Hg0.5625Mg0.4375Te/Zn0.1875Cd0.25Mg0.5625Te heterojunction, (001) orientation, at the in-plane lattice constant of CdTe | ML-HSE06 with spin–orbit coupling (remark: this method failed a lab check) | band offset VBM(Hg0.5625Mg0.4375Te) − VBM(Zn0.1875Cd0.25Mg0.5625Te) 0.34 eV
K2MnSe2 (010) (Ibam) | ML-r²SCAN+rVV10 | IP 3.45 eV
Si4Ni3Sn2O15 (Pmn21) | ML-HSE (remark: without LO-TO splitting) | highest phonon wavenumber at q = 0 (without LO–TO splitting) 1140 1/cm
NaAuHfO3 (P21/c), for T = 300 K | ML-r²SCAN | κ_lat without phonon-isotope scattering 4.2 W m⁻¹ K⁻¹
Rh (001) deposited on monoclinic tungsten trioxide-type WO3 (010) | ML-r²SCAN+rVV10 with HSE06 band edges | Schottky barrier Φn 0.04 eV
Li12Ti10Nb3Ag3Mo4 (151) (Amm2) | ML-r²SCAN | surface energy 1.05 J/m2
AuIn2 on a BeTe (110) substrate | ML-r²SCAN | interface energy 0.64 J/m2
Rb3KMg2F8 (P-3m1) | ML-HSE | estimated VBM–CBM gap 8.00 eV
TeS2 (P-3m1), neutral tellurium-site vacancy (VTe), Te-rich growth conditions | ML-r²SCAN+rVV10 | E_form 1.53 eV
O in Pt at 600 K | ML-r²SCAN | free energy of grain boundary segregation -0.52 eV
BaSi on AlSb(001) | ML-r²SCAN with HSE06 band edges (remark: this method failed a lab check) | Schottky barrier Φn 0.70 eV
MoV2Fe3 (P4/mmm) | ML-r²SCAN | plasma energy ħω_p 4.43 eV
Na2BaSi2O6 (P21) | ML-r²SCAN (remark: without LO-TO splitting) | highest phonon wavenumber at q = 0 (without LO–TO splitting) 1057 1/cm
SiO2 (100) [P41212] deposited on InGaP2 (001) [P-4m2] [zincblende (100)], coincidence cell 3 | ML-r²SCAN+rVV10 (remark: this method failed a lab check) | ideal work of separation 1.78 J/m2
Re2Ni2TeO11 (P-1) | ML-r²SCAN+U and HSE06 | ε∞ 4.08
a-Si–Sr–Y–O (28.1 at.% Si, 3.9 at.% Sr, 3.2 at.% Y and 64.9 at.% O) | an ML model of a learned potential | mass density 2.71 g/cm³
MgSi2O5 (P-1), (10-1) surface | ML-r²SCAN | IP 6.97 eV
Sc6Zn2Ir7Rh (P2/c) | ML-r²SCAN | estimated VBM–CBM gap 0.00 eV
WN (10-12) [P-6m2]/Ca4P2O (001) [I4/mmm] | ML-r²SCAN+rVV10 with HSE06 band edges (remark: this method failed a lab check) | Schottky barrier Φn 0.35 eV
amorphous Si0.6Hf0.4O2/Si3Ge gate stack | ML-r²SCAN with hybrid band edges (remark: a learned potential made the glass; this method failed a lab check) | conduction band offset (Si0.6Hf0.4O2 relative to Si3Ge) 2.58 eV
bilayer Nb2CuS4 | ML-r²SCAN+rVV10 (remark: this method failed a lab check) | W_sep 0.404 J/m2
Ca2In on a CdZnTe2 (001) substrate | ML-r²SCAN | interface energy -1.86 J/m2
Mg6Pt5Ga (Immm) | ML-r²SCAN | plasma energy ħω_p 6.12 eV
TiSn8Ge2O22 (P-1) | ML-HSE | estimated VBM–CBM gap 3.34 eV
PtGa (Cmcm) | ML-PBEsol with spin–orbit coupling | electron-phonon resistivity at 300 K 12.5 micro-ohm cm
PbBiO2I (I4mm) | ML-r²SCAN+U (remark: without LO-TO splitting) | highest phonon wavenumber at q = 0 (without LO–TO splitting) 454 1/cm
Ca2PaP3 (C2/m) | ML-r²SCAN+rVV10 (remark: without LO-TO splitting) | highest phonon wavenumber at q = 0 (without LO–TO splitting) 319 1/cm
Ce2Ti7 (Cmmm) | ML-r²SCAN | plasma energy ħω_p 2.22 eV
In2NiVO6 (C2/c), (001) surface, from the bulk band edges | ML-r²SCAN+U | IP 5.45 eV
amorphous HfO2–BiTi interface, with 4.5 O/nm² at the interface | ML-r²SCAN (remark: a learned potential made the glass; this method failed a lab check) | Φm,eff 3.84 eV
La3V2Ni4 (001) (P-1) | ML-r²SCAN | surface energy 0.94 J/m2
CuAu (101) deposited on rhombohedral perovskite-type LaAlO3 (10−14) | ML-r²SCAN+rVV10 with HSE06 band edges | Schottky barrier Φn 1.84 eV